Surrogate-model predictions

| formula | method | remark | work of separation per unit area [J/m^2] |
|---|---|---|---|
| OsAl₂(101) [I4/mmm] covered by nickel(110) [Fm3̄m] | ML-r²SCAN+rVV10 | this method failed a lab check: work of separation | 3.86 |
| lead(100) [Fm3̄m] covered by cobalt distannide (110) [I4/mcm] | ML-r²SCAN+rVV10 | - | 1.24 |
| P-3m1 CaMg2Bi2(10-11) on Pnma Ca2Si(100) | ML-r²SCAN+rVV10 | - | 0.94 |
| I4/mcm Mo2B(001) on R-3m Bi(0001) | ML-r²SCAN+rVV10 | - | 1.99 |
| CoGa₃(001) [P4₂/mnm] covered by YbIn(111) [Pm3̄m] | ML-r²SCAN+rVV10 | - | 2.48 |
| Cu₂CdGeTe₄(001) [I4̄2m] covered by magnesium hydride (110) [P4₂/mnm] | ML-r²SCAN+rVV10 | - | 0.64 |
| Sr₃GeO(010) [Pnma] covered by Nb₄N₅(001) [I4/m] | ML-r²SCAN+rVV10 | this method failed a lab check: work of separation | 1.83 |
| P6/mmm HfB2(10-11) on P-4m2 InGaSb2(112) [zincblende (110)] | ML-r²SCAN+rVV10 | this method failed a lab check: work of separation | 1.65 |
| lanthanum monoselenide (100) [Fm3̄m] covered by V₃B₄(001) [Immm] | ML-r²SCAN+rVV10 | - | 2.08 |
| titanium hydride (101) [I4/mmm] covered by tantalum diboride (101̄1) [P6/mmm] | ML-r²SCAN+rVV10 | - | 2.58 |
| I4/m Hf5Te4(110) on P4/mmm NbRu(110) | ML-r²SCAN+rVV10 | - | 2.29 |
| barium carbonate (001) [Pnma] covered by Pt₃Si(110) [C2/m] | ML-r²SCAN+rVV10 | this method failed a lab check: work of separation | 0.47 |
| copper indium sulfide (101) [I4̄2d] covered by tantalum hemicarbide (0001) [P3̄m1] | ML-r²SCAN+rVV10 | this method failed a lab check: work of separation | 3.27 |
| hafnium disilicide (001) [Cmcm] covered by actinium dihydride (111) [Fm3̄m] | ML-r²SCAN+rVV10 | - | 1.58 |
| strontium molybdate (112) [I4₁/a] covered by carbon(110) [Fd3̄m] | ML-r²SCAN+rVV10 | - | 0.9 |
| Hf₃Ge₂(111) [P4/mbm] covered by yttrium disilicide (001) [I4₁/amd] | ML-r²SCAN+rVV10 | - | 2.97 |